Approximate values from a learned model for real and hypothetical materials (not first-principles results)

With ML-r2SCAN with hybrid band edges, we obtain for a P0.9Sm0.1O2.4/GaN gate stack (remark: a learned potential made the glass; this method failed a lab check; 4f levels left out) an electron barrier height of 4.82 eV.